According to ML-HSE06 + SOC, the junction between Al0.1875Ga0.8125As0.125Sb0.875 and In0.25Al0.375Ga0.375As, strained to InP (110) (remark: this method failed a lab check) has a conduction-band offset (In0.25Al0.375Ga0.375As minus Al0.1875Ga0.8125As0.125Sb0.875) of -0.41 eV.

At the ML-r2SCAN meta-GGA level, Tl2MgPdF6 (P4/mmm) shows an estimated VBM–CBM gap of 1.51 eV.

According to ML-r²SCAN+rVV10, amorphous Se36Ge24Si6Te34 (remark: a learned potential made the glass) has a mass density ρm of 4.66 g/cm^3.

At the ML-HSE06 hybrid DFT level, Sc5As4Se (Immm) shows an estimated VBM–CBM gap of 0.00 eV.

According to ML-r2SCAN meta-GGA, Ba25Ca2La3Si30 (Pnma) has a G-modulus of 24.6 GPa.

According to ML-r2SCAN meta-GGA, Au9Ca2MnZn7 (P21/m) has an estimated VBM–CBM gap of 0.00 eV.

At the ML-r2SCAN meta-GGA level, AlIr4Ni2Sn3 (P-4m2) shows a G-modulus of 61 GPa.

According to ML-r2SCAN meta-GGA, the (111) facet of Ce3Pr (Pm-3m) has an E_vac − EF of 3.31 eV.

At the ML-r²SCAN+rVV10 level, a-Ti0.63Mg0.37O1.63 (remark: a learned potential made the glass) shows a Young modulus of 124 GPa.

At the ML-r²SCAN+rVV10 with HSE06 band edges level, monolayer ZrNCl on Nb(110) (remark: this method failed a lab check) shows a Schottky barrier height for electrons of -0.15 eV.

According to ML-HSE06 hybrid DFT, the (010) facet of Ge2SeTe2 (Fdd2) (from the bulk band edges) has an ionisation energy of 5.68 eV.

According to ML-r2SCAN meta-GGA, MgNi8Sc3 (R3m) has an enthalpy of formation of -0.43 eV/atom.

At the ML-r2SCAN meta-GGA level, the (10-10) facet of GaTe3Ti8W4 (P-3) shows a γ_surf of 1.39 J/m^2.

According to ML-r²SCAN+U, O8Ti3Zn2 (C2/m) (remark: without LO-TO splitting) has a highest phonon wavenumber at q = 0 (without LO–TO splitting) of 720 cm^-1.

According to ML-r²SCAN+rVV10, a-Si0.51Zr0.46P0.03O2.015 (remark: a learned potential made the glass) has a mass density ρm of 3.61 g/cm^3.

According to ML-r2SCAN meta-GGA, the (110) surface of NbIr3 (Pm-3m) has a γ_surf of 3.33 J/m^2.

At the ML-r2SCAN meta-GGA level, the (110) surface of AgAlO2 (Cc) shows a γ_surf of 1.20 J/m^2.

At the ML-r²SCAN+U level, Ba12Ca3Cu6Mg2O29 (P1) shows an average electron effective mass of 8.8 m0.

According to an ML model of a dielectric-dependent hybrid + SOC, Sr0.5Pb0.5Hf0.25Ge0.75O3/YAl0.75In0.25O3 on Sr0.5Pb0.5Hf0.25Ge0.75O3(001) (remark: this method failed a lab check) has a valence-band offset (Sr0.5Pb0.5Hf0.25Ge0.75O3 minus YAl0.75In0.25O3) of 0.91 eV.

At the ML-r2SCAN meta-GGA level, YScW2Br2O8 (P-1) (at 300 K) shows a phonon thermal conductivity of the isotopically pure crystal of 1.48 W/mK.

According to ML-r2SCAN meta-GGA, Cu with Ge in solid solution (550 K) has a GB segregation free energy of -0.39 eV.

According to ML-r²SCAN+rVV10 with HSE06 band edges, a hexagonal AlN(10-10)/cubic Si(100) stack has a valence-band offset (AlN minus Si) of -2.84 eV.

At the ML-r2SCAN meta-GGA level, Zr4InSnN2 (Cm) shows a compression modulus of 138 GPa.

According to ML-r²SCAN+rVV10 with HSE06 band edges, HfSe2 monolayer contacted by Tl(10-10) (remark: this method failed a lab check) has a Schottky barrier height for electrons of 0.18 eV.

At the ML-r2SCAN meta-GGA level, BiLa14Mg (P4/mmm) shows a ħω_p of 2.54 eV.

According to ML-r²SCAN+rVV10, the (031) facet of Ag2RaS4Si (I222) has a γ_surf of 0.52 J/m^2.

According to ML-r2SCAN meta-GGA, crystalline Zr3Tl on amorphous ZrO2 with 7 O/nm² between them (remark: a learned potential made the glass; this method failed a lab check) has a Φm,eff of 3.56 eV.

According to ML-r²SCAN with HSE06 band edges, H at an interstitial site in As3Sr2Zn2 (C2/m) (under the most favorable growth conditions for the defect) (remark: further charges may be stable) has an E_form (EF at midgap) of 1.31 eV.

At the ML-r²SCAN, quasi-harmonic to first order level, Ac2C10Fe3 (I4/mmm) shows a r2SCAN-calculated average linear thermal expansivity at T = 300 K of 6.2 ×10⁻⁶ K⁻¹.

At the ML-r²SCAN+rVV10 level, a film of cubic NdPt2(100) on cubic KBr(100) (remark: this method failed a lab check) shows an interface separation energy of 0.60 J/m^2.

According to ML-r2SCAN meta-GGA, AlGa2La8 (Immm) has a compression modulus of 37.3 GPa.

At the ML-HSE06 hybrid DFT level, Cr4Fr6KO16Rb (P-3m1) shows an estimated VBM–CBM gap of 4.43 eV.